Estimated by a model fitted to DFT

| crystal | theory | remark | ideal work of separation [J/m²] |
|---|---|---|---|
| P-3m1 HfTe2(0001) on P63/mmc CaIn2P2(0001) | estimated r2SCAN+rVV10 | this method failed a lab check: work of separation | 0.9 |
| Ni$_3$Se$_2$(10$\bar{1}$1) [R32]/CuGaO$_2$(01$\bar{1}$2) [R$\bar{3}$m] stack | estimated r2SCAN+rVV10 | this method failed a lab check: work of separation | 0.8 |
| YAlO$_3$(001) [Pnma]/RbDyO$_2$(10$\bar{1}$4) [R$\bar{3}$m] stack | estimated r2SCAN+rVV10 | - | 1.2 |
| MgCu$_2$(110) [Fd$\bar{3}$m]/As$_2$S$_3$(010) [P2$_1$/c] stack | estimated r2SCAN+rVV10 | this method failed a lab check: work of separation | 1.4 |
| Tb(10$\bar{1}$0) [P6$_3$/mmc]/SrIn$_2$P$_2$(0001) [P6$_3$/mmc] stack | estimated r2SCAN+rVV10 | this method failed a lab check: work of separation | 2.2 |
| Co$_2$Si(100) [Pnma]/MgTe$_2$(110) [Pa$\bar{3}$] stack | estimated r2SCAN+rVV10 | this method failed a lab check: work of separation | 2.4 |
| YSi(001) [Cmcm]/GeTe(111) [Fm$\bar{3}$m] stack | estimated r2SCAN+rVV10 | this method failed a lab check: work of separation | 1.5 |
| Ni$_3$Se$_2$(10$\bar{1}$1) [R32]/VN(100) [Fm$\bar{3}$m] stack | estimated r2SCAN+rVV10 | - | 1.1 |